Estimates from a network trained on simulations for possibly hypothetical materials

We ran ML-hybrid DFT (HSE06) on a-As61Se31Si8 (remark: a learned potential made the glass) and found that its estimated gap without tail states is 1.9 eV.